ML estimates for materials that may not exist (not first-principles results):

When Ag5Sc4S9 (I4/mmm) is calculated with ML-r2SCAN+rVV10, the shear modulus G is 29.8 GPa. We ran ML-r2SCAN on monoclinic Cu2IrNi (C2/m) and found that its plasma frequency ωp is 5.02 eV. When monoclinic Pd6SbAs2 (C2/m) is calculated with ML-r2SCAN, the resistivity ρ at 300 K is 39.9 μΩ·cm. We ran ML-r2SCAN on KLiInGaS4 (P21/c) and found that its bulk modulus B0 is 27.6 GPa.